Estimates for ideal, clean interfaces

formula & theory & work of separation (WoS) [J/m²] \\
\hline
P63/mmc V2AlC(0001) on Fm-3m ZrN(100) & ML-estimated r2SCAN+rVV10 & 2.84 \\